Rough figures, taken from calculations and perturbed at random.

Within approximate PBE0, the charge-state transition level (1+/0) referenced to the VBM for the F-Al pair (F_O–Al_Sc) in cubic Sc2O3 (Ia-3, #206) comes to 5.54 eV.
For the In-C pair (In_Hf–C_O) in monoclinic HfO2 (remark: the host may rearrange around C_O–In_Hf(+5)), we find the approximate HSE06 hybrid DFT charge-state transition level (5+/3+) under the CBM to be about 3.6 eV.
Property: ΔEv (WSe2 relative to CaMg2Sb2); system: P63/mmc WSe2(0001) on P-3m1 CaMg2Sb2(10-11); approximate r2SCAN+rVV10 with HSE06 band edges value: about -0.9 eV.
Within approximate r2SCAN meta-GGA, the migration energy barrier Em parallel to the (0 0 1) plane for F hopping between interstitial positions in tetragonal SnO (singly negative) comes to about 0.27 eV.
The approximate r2SCAN meta-GGA functional places the upper-bound estimate of the (0 1 0) in-plane migration energy barrier for Zn hopping between interstitial positions in ordered ferroelectric HfZrO4 (net charge 0) at 1.68 eV.
Based on approximate r2SCAN with HSE06 band edges, the barrier height ΦBp for Zr on an AlAs(001) substrate (remark: this method failed a lab check: a barrier's change between two contacts on one III–V crystal; this method failed a lab check: a barrier's change between two nitrides or other such compounds on Si or Ge) is estimated at about 1.60 eV.
This section concerns the GaSb–Hg0.125Mg0.875Se heterointerface (substrate: GaSb(110)) (remark: this method failed a lab check: barrier for electrons), whose ΔEc (Hg0.125Mg0.875Se relative to GaSb) in approximate HSE06 with spin–orbit coupling is about -0.07 eV.
